Formula & Symmetry & Case & Functional & Ionization potential [eV] \\
\hline
(11$\bar{1}$)-oriented monoclinic K$_{2}$H$_{2}$V$_{2}$O$_{7}$·6H$_{2}$O surface & C2/c & - & ML-r2SCAN+rVV10 & 6.5 \\
(11$\bar{2}$4)-oriented hexagonal FLaSe surface & P6$_{3}$/mmc & - & ML-r2SCAN+rVV10 & 5.1 \\
(10$\bar{1}$4)-oriented rhombohedral CaSn$_{4}$Te$_{5}$ surface & R$\bar{3}$m & - & ML-r2SCAN+rVV10 & 4.2 \\
(10$\bar{1}$)-oriented triclinic C$_{11}$H$_{11}$N$_{3}$S$_{2}$ surface & P$\bar{1}$ & - & ML-r2SCAN meta-GGA & 5.1 \\
(110)-oriented orthorhombic Bi$_{2}$MgNb$_{2}$O$_{9}$ surface & Cmc2$_{1}$ & - & ML-r2SCAN meta-GGA & 6.7 \\
(110)-oriented monoclinic Cs$_{3}$Cu$_{5}$F$_{24}$Mg$_{3}$ surface & Cm & - & ML-r2SCAN+U & 8.3 \\
NaAlC & P4/nmm & (001) surface & ML-r2SCAN meta-GGA & 1.7 \\
Ca8HfTiN8 & P-1 & (110) surface & ML-r2SCAN+rVV10 & 2.5 \\